Rough figures, taken from calculations and perturbed at random

When a pair made of a vacancy on the O sublattice and a vacancy on the Hf sublattice in polar orthorhombic hafnium oxide [Pca21, orthorhombic] is calculated with approximate HSE06 (remark: v_Hf–v_O(-6) may not be converged; v_Hf(-4) may not be converged; v_Hf can rearrange into a lower defect), the binding energy of the complex for (V_Hf-V_O)^6- from V_Hf^4- + V_O^2- (positive if bound) is -0.07 eV.
When a pair made of Sr substituting for Zr and Cl substituting for O in monoclinic zirconia is calculated with approximate HSE06 (remark: Cl_O–Sr_Zr(+1) has rearranged away from the named sites; the host may rearrange around Cl_O–Sr_Zr(+1)), the transition level ε(1+/1−) measured from the VBM is 1.48 eV.
We ran approximate HSE06 on a pair made of a vacancy on the Si sublattice and Sn substituting for Ge in zinc-blende Si0.5Ge0.5 (alloy in an ordered configuration) and found that its transition level ε(0/1−) measured from the VBM is 0.32 eV.
We ran approximate HSE06 on a pair made of Si substituting for Al and Ca substituting for Al in w-aluminum nitride and found that its binding energy of the complex for neutral pair from neutral constituents (positive if bound) is 5.52 eV.
We ran approximate HSE06 on a pair made of N in an interstitial position and N in an interstitial position in 4H-silicon carbide (remark: the host may rearrange around N_i–N_i(+2); N_i can rearrange into a lower defect) and found that its binding energy of the complex for (N_i-N_i)^2+ from N_i^1+ + N_i^1+ (positive if bound) is 4.01 eV.
We ran approximate HSE06 on Sn on In's site next to a vacancy of In in zinc-blende InP [F-43m] (remark: Sn_In–v_In(+1) can rearrange into a lower defect; Sn_In–v_In(0) can rearrange into a lower defect; Sn_In–v_In can rearrange into a lower defect) and found that its transition level ε(1+/0) measured from the VBM is -0.01 eV.
When a pair made of a vacancy on the W sublattice and Ta substituting for W in 2H-tungsten diselenide is calculated with approximate HSE06 (remark: Ta_W–v_W(-3) may not be converged), the binding energy of the complex for (Ta_W-V_W)^3- from Ta_W^1- + V_W^2- (positive if bound) is -0.3 eV.
When Si migration by the interstitial mechanism in ZnS [F-43m] (zinc-blende, charge +4) is calculated with approximate r2SCAN (remark: In r2SCAN a form with the displaced host atom further from the guest, or the host further rearranged, lies up to 0.5 eV below the lowest compact form), the three-dimensional migration energy is 1.85 eV.
When a pair made of a vacancy on the F sublattice and Y substituting for Ca in cubic calcium fluoride is calculated with approximate HSE06, the binding energy of the complex for Fermi level at the host's own trapped hole's level (positive if bound) is -0.56 eV.
When Sb migration by the interstitial mechanism in Si [Fd-3m] (diamond-cubic, charge +1) is calculated with approximate HSE06 (remark: In r2SCAN a form with the displaced host atom further from the guest, or the host further rearranged, lies up to 0.3 eV below the lowest compact form), the three-dimensional migration energy is 0.79 eV.
When a pair made of Si substituting for Sc and Mg substituting for Sc in cubic scandium oxide [Ia-3, cubic] is calculated with approximate HSE06, the transition level ε(0/2−) measured down from the CBM is 0.1 eV.
We ran approximate HSE06 on a pair made of a vacancy on the Al sublattice and Ca substituting for Al in α-alumina [R-3c, rhombohedral] (remark: Ca_Al–v_Al(+1) can rearrange into a lower defect; a lower state of Ca_Al–v_Al(+1) may be missing; Ca_Al–v_Al(0) can rearrange into a lower defect; Ca_Al–v_Al can rearrange into a lower defect) and found that its transition level ε(1+/0) measured down from the CBM is 6.62 eV.
When the Ge–vacancy pair moving on the Ti sublattice in rutile titanium dioxide [P42/mnm, tetragonal] (-4 charge state) is calculated with approximate r2SCAN, the energy barrier for migration along [0 0 1] is 1.52 eV.
We ran approximate HSE06 on a pair made of Be substituting for Ga and Be substituting for Ga in CuAu-I ordered In0.5Ga0.5As [P-4m2, tetragonal] (alloy in an ordered configuration) (remark: Be_Ga–Be_Ga(-2) can rearrange into a lower defect) and found that its binding energy of the complex for (Be_Ga-Be_Ga)^2- from Be_Ga^1- + Be_Ga^1- (positive if bound) is -0.19 eV.
We ran approximate HSE06 on Mn on Ga's site in wurtzite GaN [P63mc] and found that its transition level ε(0/1−) measured from the VBM is 1.41 eV.
We ran approximate HSE06 on a pair made of H in an interstitial position and Sr substituting for Hf in ordered Hf0.5Zr0.5O2 [Pc, monoclinic] (alloy in an ordered configuration) (remark: the host may rearrange around Sr_Hf–H_i(+1)) and found that its binding energy of the complex for (Sr_Hf-H_i)^1+ from Sr_Hf^0 + H_i^1+ (positive if bound) is 0.01 eV.
We ran approximate r2SCAN on the Ge–vacancy pair moving on the Mo sublattice in bcc molybdenum [Im-3m, cubic] and found that its three-dimensional migration energy is 1.76 eV.
We ran approximate HSE06 on a pair made of a vacancy on the Si sublattice and a vacancy on the N sublattice in beta-silicon nitride (remark: v_Si can rearrange into a lower defect) and found that its binding energy of the complex for (V_N-V_Si)^1- from V_N^1+ + V_Si^2- (positive if bound) is 3.96 eV.
We ran approximate HSE06 on a pair made of a vacancy on the As sublattice and Si substituting for As in cubic gallium arsenide (remark: v_As can rearrange into a lower defect) and found that its binding energy of the complex for Fermi level at the conduction band minimum (positive if bound) is -0.31 eV.
When the Zn–vacancy pair moving on the Ni sublattice in orthorhombic nickel monosilicide [Pnma, orthorhombic] is calculated with approximate r2SCAN, the energy barrier for migration along [0 1 0] is 2.46 eV.
When B diffusing interstitially in WC-type tantalum nitride [P-6m2, hexagonal] is calculated with approximate r2SCAN, the migration energy for two-dimensional diffusion in the (0 0 1) plane is 0.66 eV.
We ran approximate HSE06 on Al on Si's site next to N on O's site in ZrSiO4 [I41/amd] and found that its binding energy of the complex for neutral pair from neutral constituents (positive if bound) is 1.12 eV.
When a pair made of F in an interstitial position and Sn on a lattice site in germanium-I is calculated with approximate HSE06, the transition level ε(1+/1−) measured from the VBM is -0.57 eV.
When Sn diffusing interstitially in ordered crystalline IGZO [P2/m, monoclinic] (+4 charge state) is calculated with approximate r2SCAN (remark: In r2SCAN a form with the displaced host atom further from the guest, or the host further rearranged, lies up to 0.9 eV below the lowest compact form), the energy barrier for migration along [0 1 0] is 1 eV.
When a pair made of Sb substituting for Ge and Ga substituting for Ge in rutile germanium dioxide [P42/mnm, tetragonal] is calculated with approximate HSE06, the binding energy of the complex for Fermi level at the valence band maximum (positive if bound) is -0.26 eV.
When a pair made of H in an interstitial position and H in an interstitial position in hafnon (hafnium silicate) is calculated with approximate HSE06, the binding energy of the complex for (H_i-H_i)^0 from H_i^1- + H_i^1+ (positive if bound) is 1.21 eV.
We ran approximate HSE06 on a pair made of H in an interstitial position and Al substituting for Ti in antiferrodistortive strontium titanate (remark: sensitive to the host's soft mode; the perfect host can distort, which the reference lacks) and found that its binding energy of the complex for Fermi level at the conduction band minimum (positive if bound) is 0.18 eV.
When the Sn–vacancy pair moving on the Al sublattice in fcc aluminum [Fm-3m, cubic] is calculated with approximate r2SCAN, the three-dimensional migration energy is 1.1 eV.
When a pair made of a vacancy on the Zn sublattice and Sn substituting for Zn in B4 zinc oxide is calculated with approximate HSE06, the binding energy of the complex for Fermi level in the middle of the gap (positive if bound) is 2.38 eV.
When a pair made of a lattice vacancy and P on a lattice site in cubic diamond (carbon) is calculated with approximate HSE06, the binding energy of the complex for (P_C-V_C)^1+ from P_C^1+ + V_C^0 (positive if bound) is 3.77 eV.
When a pair made of a vacancy on the La sublattice and F substituting for O in A-type lanthanum oxide is calculated with approximate HSE06 (remark: the host may rearrange around F_O–v_La(+1); the host may rearrange around F_O–v_La(0); F_O–v_La can rearrange into a lower defect), the transition level ε(1+/0) measured from the VBM is 1.44 eV.
When Co migration by the interstitial mechanism in SnO [P4/nmm] (tetragonal, charge +1, unpaired electrons: 2) is calculated with approximate r2SCAN, the migration energy for two-dimensional diffusion in the (0 0 1) plane is 0.34 eV.